Machine-learning estimates, not calculations

## bulk 2H-WSe2, Si_int carrying total charge -2
ML-estimated r2SCAN results
energy barrier for diffusion (excluding formation): 1.28 eV

## TaC (space group Fm-3m), Si(Ta) diffusing via V(Ta), rock-salt
surrogate r2SCAN results
migration barrier: 4.79 eV

## AlN, interstitial Sr atoms carrying total charge +2, wurtzite
surrogate HSE06 results
energy barrier for diffusion (excluding formation): 1.13 eV

## polar orthorhombic HfO2, migration of the vanadium interstitial, 1+ charge state
estimated DFT-r2SCAN results
migration barrier: 2.26 eV

## WS2, diffusing Mo interstitials in the +4 charge state, bulk 2H
ML-predicted r2SCAN results
long-range migration barrier: 1.33 eV

## tetragonal ZrO2, Be interstitial [+2]
ML-estimated HSE06 results
migration enthalpy: 1.18 eV

## SiC (space group P63mc), interstitial indium diffusion, 4H, charge +3
ML-predicted HSE06 results
migration enthalpy: 2.27 eV

## fluorite-type CoSi2, vacancy-mediated In_Si (V_Si partner)
ML-r2SCAN results
migration enthalpy: 2.25 eV

## HfSiO4 (space group I41/amd), migration of interstitial Bi, zircon-type, charge +1
ML-r2SCAN results
rate-limiting migration barrier: 0.36 eV

## LiTaO3 (space group R3c), substitutional Se on the O sublattice diffusing with a O vacancy in the +2 charge state, rhombohedral
ML-HSE06 results
energy barrier for diffusion (excluding formation): 2.42 eV

## BAs, interstitial Ni in charge state +1, zinc-blende
ML-estimated r2SCAN results
energy barrier for diffusion (excluding formation): 1.1 eV

## YOF (space group R-3m), interstitial B atoms in charge state +1, rhombohedral
ML-estimated r2SCAN results
long-range migration barrier: 1.09 eV

## zinc-blende AlAs, Ru interstitial in the 0 charge state
ML-predicted r2SCAN results
hopping barrier for long-range diffusion: 0.99 eV

## Y3Al5O12 (space group Ia-3d), S substituting O and migrating via a O vacancy carrying total charge 0, garnet
surrogate HSE06 results
long-range migration barrier: 3.72 eV

## SnO2 (space group P42/mnm), 0 state of substitutional S on the O sublattice diffusing with a O vacancy, rutile
ML-r2SCAN results
kinetic barrier to long-range diffusion: 3.04 eV

## bixbyite Sc2O3, Ge interstitial in the 0 charge state
ML-r2SCAN results
migration enthalpy: 1.05 eV

## YF3 (space group Pnma), interstitial Pt diffusion, orthorhombic, charge +2
ML-predicted HSE06 results
diffusion barrier: 2.01 eV

## CdTe (space group F-43m), vacancy-mediated Nb_Cd (V_Cd partner) with charge +1, zinc-blende
ML-predicted HSE06 results
rate-limiting migration barrier: 1.57 eV

## bixbyite In2O3, interstitial Ga in charge state +3
ML-r2SCAN results
migration barrier: 1.01 eV

## zinc-blende GaAs, diffusing P interstitials carrying total charge 0
ML-predicted r2SCAN results
migration enthalpy: 0.78 eV

## cuprite Cu2O, S(i)(0)
surrogate r2SCAN results
migration barrier: 0.5 eV

## Mo, Cd substituting Mo and migrating via a Mo vacancy, bcc
ML-r2SCAN results
energy barrier for diffusion (excluding formation): 1.56 eV

## Y2O3, interstitial N atoms [+1], bixbyite
ML-HSE06 results
activation energy for migration: 1.87 eV

## Al2O3 (space group R-3c), As migration by the interstitial mechanism, corundum, charge +1
estimated r2SCAN results
migration barrier: 2.02 eV